Estimates for ideal, clean interfaces

film of rhombohedral InF3(10-14) on orthorhombic Ca2Si(011) by ML-r2SCAN+rVV10 -> interfacial work of separation 3.2 J/m^2
film of tetragonal TaTe4(100) on rhombohedral InSe(0001) by ML-r2SCAN+rVV10 (remark: this method failed a lab check: work of separation) -> interfacial work of separation 0.24 J/m^2
P4/mmm TiAl(001) on Pm-3m Ca3PN(110) by ML-r2SCAN+rVV10 (remark: this method failed a lab check: work of separation) -> interfacial work of separation 0.93 J/m^2
Cd(0001) deposited on Li3PO4(010) by ML-r2SCAN+rVV10 (remark: this method failed a lab check: a work of adhesion's change between two substrates) -> interfacial work of separation 0.37 J/m^2